According to ML-r²SCAN with HSE06 band edges, tin-site tungsten (WSn) in ordered BeSn₀.₅Si₀.₅As₂ in I-4 (in the growth limit that most favours this defect) (remark: further charges may be stable) has a defect formation energy with EF halfway between the VBM and CBM of 2.5 eV.
At the ML-HSE06 level, CuMoNbO₆ in P2₁ shows a high-frequency dielectric constant ε∞ of 6.4.
At the ML-r²SCAN+rVV10 with HSE06 band edges level, single-layer WSi₂N₄ supported on Cu (110) (remark: this method failed a lab check) shows an n-SBH of 0.5 eV.
At the ML-r²SCAN+rVV10 level, Co₂SbSc₄Se₅ in R3m shows an E_f of -1.4 eV atom⁻¹.
At the ML-RPBE level, the BiMg₂S(0001) surface in R-3m shows a H adsorption energy (RPBE) of 0.0 eV.
According to ML-r²SCAN+rVV10, CuNiS₄Si in I-4 has a compression modulus of 58 GPa.
According to ML-r2SCAN, BaNb₇S₉ in P4/mmm has an intraband plasma energy at the r2SCAN level of 2.6 eV.
According to ML-HSE06, F₃HgK in R3c has a predicted Eg of 2.9 eV.
At the ML-r2SCAN level, amorphous B44Si41P15 oxide (remark: a learned potential made the glass) shows a static relative permittivity of 3.8.
According to ML-r²SCAN+rVV10, the body-centered cubic W (110)/tetragonal NbP (001) interface (remark: this method failed a lab check) has a work of separation (WoS) of 5.2 J m-2.
According to ML-r2SCAN, MgTh₂ in I4/mcm has an electron-phonon resistivity at 300 K of 53 uOhm cm.
At the ML-r2SCAN level, CsCuNpTe3 in Cmcm (at 300 K) shows an isotopically pure lattice thermal conductivity of 1.4 W/m·K.